# Approximate values from a learned model for known or invented materials (not calculations)

Crystal & Space group & System & Functional & Remark & Result \\
\hline
ScAl3N4(010) [wurtzite (11-20)] with a Si3Ge(110) [diamond structure (100)] overlayer & - & - & ML-r2SCAN+rVV10 with HSE06 band edges & - & valence band offset of Si3Ge with respect to ScAl3N4 2.65 eV \\
CuMn2O8P2Sc & C2 & single Cu ↔ P site swap, charge: 0 & ML-r2SCAN+U & - & ΔE for site exchange of a nearby atom pair 3.46 eV \\
Ru2Sr2Zn & Immm & - & ML-DFT-r2SCAN & - & ħω_p (r²SCAN) 4.32 eV \\
LaPd4Zn8 & I4/mmm & - & ML-DFT-r2SCAN & - & plasma frequency ωp 4.97 eV \\
NdRh2Sb2 & P-6 & neutral vacant rhodium site (Va_Rh), Rh-rich & ML-DFT-r2SCAN & - & defect formation energy 0.75 eV \\
Zr47W25B28 glass & - & - & ML-DFT-r2SCAN & a learned potential made the glass & energy of formation ΔEf -0.09 eV atom⁻¹ \\
4H-SiC(000-1) contacted by PtGe2 & - & - & ML-r2SCAN with HSE06 band edges & this method failed a lab check & electron barrier height 1.33 eV \\
a-Al2O3/crystalline Hf3MoN4 interface, interfacial oxygen 7 nm⁻² & - & - & ML-DFT-r2SCAN & a learned potential made the glass & work per unit area to separate the interface without relaxation 4.35 J/m2 \\
RbLaO2(0001) grown on YF3(101) & - & - & ML-r2SCAN+rVV10 & this method failed a lab check & work of separation W_sep 0.28 J/m2 \\
film of Rh(111) on PbO(001) (litharge structure) & - & - & ML-r2SCAN+rVV10 with HSE06 band edges & - & electron barrier height 0.80 eV \\
CHf(100) & Fm-3m & - & ML-DFT-r2SCAN & - & ΔE_F* (r2SCAN) -0.81 eV \\
KTaO3/KTaxNb1−xO3 (x = 0.25) heterostructure on BaZr0.25Ti0.75O3(001) & - & - & an ML model of a dielectric-dependent hybrid with spin–orbit coupling & this method failed a lab check & conduction band offset of KTa0.25Nb0.75O3 with respect to KTaO3 -0.57 eV \\
GeHLaNi & P4/nmm & - & ML-DFT-HSE06 & - & estimated energy band gap 0.00 eV \\
amorphous Ti19Ge19Te23Se39 & - & - & ML-r2SCAN+rVV10 & a learned potential made the glass & ρ 4.75 g/cm3 \\
MgPt4Sn2 & I4/mcm & single Pt ↔ Sn site swap, charge: 0 & ML-DFT-r2SCAN & - & ΔE for site exchange of a nearby atom pair 1.94 eV \\
a-HfO2/HfSb interface, interfacial oxygen 4.5 nm⁻² & - & - & ML-DFT-r2SCAN & a learned potential made the glass; this method failed a lab check & effective workfunction Φ_eff 3.76 eV \\
AlGaN2(0001) contacted by ZrSi & - & - & ML-r2SCAN with HSE06 band edges & this method failed a lab check & electron barrier height 1.42 eV \\
GeNa3S5 & R-3 & - & ML-DFT-HSE06 & - & estimated energy band gap 2.90 eV \\
AsGeMgP & I212121 & - & ML-DFT-r2SCAN & - & E_form -0.36 eV atom⁻¹ \\
F4Zr5(0001) & P-3m1 & - & ML-DFT-r2SCAN & - & surface energy σ 0.15 J/m2 \\
IrNiTaZn & I-4m2 & - & ML-DFT-r2SCAN & - & E_form -0.43 eV atom⁻¹ \\
In7Si30Se63 glass & - & - & ML-DFT-r2SCAN & a learned potential made the glass & static dielectric constant ε0 7.27 \\
O4PdSbTi & P6222 & - & ML-DFT-HSE06 & - & estimated energy band gap 0.00 eV \\
LaReN3 & R-3c & (11-20) surface & ML-DFT-r2SCAN & - & surface energy σ 1.04 J/m2 \\